Machine-learning estimates, not calculations

crystal, theory, remark, W_sep [J/m²]
Ta2B(211) [I4/mcm] on a NiAl(110) [Pm-3m] substrate, ML-estimated r2SCAN+rVV10, -, 4.2
W2B(101) [I4/mcm] on a Na(110) [Im-3m] substrate, ML-estimated r2SCAN+rVV10, -, 1.5
V3Sn(111) [Pm-3n] on a Sc5Si3(0001) [P63/mcm] substrate, ML-estimated r2SCAN+rVV10, -, 3.2
Tb2O2Te(101) [I4/mmm] on a Bi2Te3(0001) [R-3m] substrate, ML-estimated r2SCAN+rVV10, -, 0.4
Pd(100) [Fm-3m] on a Ti2Se(100) [Pnnm] substrate, ML-estimated r2SCAN+rVV10, -, 4.2
Ru7B3(10-10) [P63mc] on a V3Sn(100) [Pm-3n] substrate, ML-estimated r2SCAN+rVV10, -, 5.3
CuInO2(01-12) [R-3m] on a Ca4P2O(001) [I4/mmm] substrate, ML-estimated r2SCAN+rVV10, -, 1.2
FePd(101) [P4/mmm] on a ScNbO4(010) [P2/c] substrate, ML-estimated r2SCAN+rVV10, this method failed a lab check: work of separation, 0.9
ZrB2(10-11) [P6/mmm] on a Hf5Te4(110) [I4/m] substrate, ML-estimated r2SCAN+rVV10, -, 1.8
V2GaC(0001) [P63/mmc] on a FeNi(001) [P4/mmm] substrate, ML-estimated r2SCAN+rVV10, -, 5.5
Ti9Se2(010) [Pbam] on an Al(111) [Fm-3m] substrate, ML-estimated r2SCAN+rVV10, -, 2.1
InSe(0001) [P63/mmc] on a Sr4As2O(001) [I4/mmm] substrate, ML-estimated r2SCAN+rVV10, -, 0.4
AgLaOS(001) [P4/nmm] on a ZnSe2(100) [Pa-3] substrate, ML-estimated r2SCAN+rVV10, -, 0.8
Pd(100) [Fm-3m] on a TiC(100) [Fm-3m] substrate, ML-estimated r2SCAN+rVV10, -, 3
MoP(10-10) [P-6m2] on a KPrS2(0001) [R-3m] substrate, ML-estimated r2SCAN+rVV10, this method failed a lab check: work of separation, 0.4
Cmcm TiSi2(010) on Pnnm CaBr2(010), ML-estimated r2SCAN+rVV10, this method failed a lab check: work of separation, 0.6
TiB2(10-11) [P6/mmm] on a ScB2(0001) [P6/mmm] substrate, ML-estimated r2SCAN+rVV10, -, 4.7
SrRuO3(100) [Pnma] on a Sn(100) [I41/amd] substrate, ML-estimated r2SCAN+rVV10, -, 1.5
Nb(110) [Im-3m] on a Sr2NBr(10-14) [R-3m] substrate, ML-estimated r2SCAN+rVV10, this method failed a lab check: work of separation, 1.2
Zr5Te6(10-10) [P-3m1] on a NaYS2(0001) [R-3m] substrate, ML-estimated r2SCAN+rVV10, this method failed a lab check: work of separation, 0.3
Pd(001)/Pd2Si(0001), ML-estimated r2SCAN+rVV10, "this method has passed no lab check, and failed one on pairs that react", 3.4
Nb3S4(10-10) [P63/m] on an InSe(0001) [R3m] substrate, ML-estimated r2SCAN+rVV10, this method failed a lab check: work of separation, 0.7
Ir(001) on YTaO4(−111) (M′-fergusonite structure), ML-estimated r2SCAN+rVV10, this method failed a lab check: a work of adhesion's change between two substrates, 1.4
IrO2(110) [P42/mnm] on a Pd(100) [Fm-3m] substrate, ML-estimated r2SCAN+rVV10, -, 2.3
P6/mmm TiB2(10-11) on Imma BaAg2(011), ML-estimated r2SCAN+rVV10, -, 1.6
YIr2(110) [Fd-3m] on a HfO2(010) [Pbca] substrate, ML-estimated r2SCAN+rVV10, this method failed a lab check: work of separation, 1.9
Fm-3m Pt(110) on Cmc21 Bi2SiO5(110), ML-estimated r2SCAN+rVV10, this method failed a lab check: work of separation, 1.4
Ca2Ge(100) [Pnma] on a CdTe(100) [F-43m] substrate, ML-estimated r2SCAN+rVV10, -, 1.1
TaTe2(20-1) [C2/m] on a Pt(111) [Fm-3m] substrate, ML-estimated r2SCAN+rVV10, -, 1.6
P4/mmm TaRu(110) on Fm-3m NbN(100), ML-estimated r2SCAN+rVV10, -, 3.4
ZrTe3(10-1) [P21/m] on a Pd3B(001) [Pnma] substrate, ML-estimated r2SCAN+rVV10, -, 1.6
Sc2C(01-11) [P-3m1] on a TaRu(110) [P4/mmm] substrate, ML-estimated r2SCAN+rVV10, -, 3.5